Estimates for ideal, clean interfaces

| Compound | Theory | Remark | Work of separation [J/m²] |
|---|---|---|---|
| fcc Rh (111) with a CsCl-type LiTl (111) overlayer | estimated r2SCAN+rVV10 | - | 2.66 |
| La (111) on a B-terminated W2B (001) substrate | estimated r2SCAN+rVV10 | this method has passed no lab check, and failed one on pairs that react | 3.06 |
| monazite NdPO4 (010) with a tetragonal Bi2O2Se (101) overlayer | estimated r2SCAN+rVV10 | - | 0.48 |
| Fm-3m CoSi2(110) on Fd-3m ZrW2(111) | estimated r2SCAN+rVV10 | - | 4.59 |
| trigonal HfSe2 (0001) with a tetragonal Co2B (101) overlayer | estimated r2SCAN+rVV10 | this method failed a lab check: work of separation | 1.04 |
| Sn (100) on a LaGaO3 (100) substrate | estimated r2SCAN+rVV10 | this method failed a lab check: a work of adhesion's change between two substrates | 0.8 |
| trigonal ZrTe2 (0001) with a hexagonal Hf (0001) overlayer | estimated r2SCAN+rVV10 | - | 1.72 |
| NiAl(110) on CaF2(110) (fluorite structure) | estimated r2SCAN+rVV10 | this method failed a lab check: a work of adhesion's change between two substrates | 0.69 |